Properties predicted by machine learning for real and hypothetical materials

According to ML-r2SCAN, the Ti-Au-Ag compound Ti2AuAg (No. 123) has an absorption cross section per particle volume (C_abs/V) for a small sphere immersed in water, 700 to 1350 nm of 6.50 μm²/μm³.
At the ML-r2SCAN level, Li2ThPd5 (I4/mmm) shows an absorption cross section per particle volume (C_abs/V) for a small sphere immersed in water, 700 to 1350 nm of 5.66 μm²/μm³.
At the ML-r2SCAN level, ordered CaAuIn0.5Ga1.5 (No. 8) shows an absorption cross section per particle volume (C_abs/V) for a small sphere immersed in water, 700 to 1350 nm of 5.49 μm²/μm³.
At the ML-r²SCAN+rVV10 level, CsZrSb (P4/nmm) shows an absorption cross section per particle volume (C_abs/V) for a small sphere immersed in water, 700 to 1350 nm of 7.52 μm²/μm³.
According to ML-r2SCAN, iridium nickel indium carbide (IrNi2InC) (No. 123) has an absorption cross section per particle volume (C_abs/V) for a small sphere immersed in water, 700 to 1350 nm of 6.01 μm²/μm³.
According to ML-r2SCAN, strontium platinum silicide (SrPt2Si) (No. 180) has an absorption cross section per particle volume (C_abs/V) for a small sphere immersed in water, 700 to 1350 nm of 6.66 μm²/μm³.
According to ML-r2SCAN, the Sc-Au-Sn compound Sc6AuSn (No. 123) has an absorption cross section per particle volume (C_abs/V) for a small sphere immersed in water, 700 to 1350 nm of 5.81 μm²/μm³.
At the ML-r2SCAN level, the Ba-Pt-Ga compound Ba2Pt4Ga3 (No. 64) shows an absorption cross section per particle volume (C_abs/V) for a small sphere immersed in water, 700 to 1350 nm of 5.97 μm²/μm³.
At the ML-r2SCAN level, tantalum titanium palladium silicide (Ta2TiPd4Si3) (No. 115) shows an absorption cross section per particle volume (C_abs/V) for a small sphere immersed in water, 700 to 1350 nm of 4.41 μm²/μm³.
According to ML-r2SCAN, ScTi3Co3Cu (Pmmm) has an absorption cross section per particle volume (C_abs/V) for a small sphere immersed in water, 700 to 1350 nm of 5.31 μm²/μm³.
According to ML-r2SCAN, Ir2RhGe (Fmmm) has an absorption cross section per particle volume (C_abs/V) for a small sphere immersed in water, 700 to 1350 nm of 3.22 μm²/μm³.
According to ML-r2SCAN, samarium gallium boride (SmGa3B2) (No. 164) has an absorption cross section per particle volume (C_abs/V) for a small sphere immersed in water, 700 to 1350 nm of 4.09 μm²/μm³.